ML estimates (not first-principles results).

With ML-PBEsol, we obtain for the Y-Rh-Zn compound YRhZn (space group R-3m, no. 166) a resistivity at 300 K of 27.9 μΩ cm.